Surrogate-model predictions

Crystal & Case & Functional & Neutral-state association energy [eV] \\
\hline
3C-SiC & nearest-neighbour pair of O occupying one C site and Au at a site normally held by C & estimated HSE06 & 3.31 \\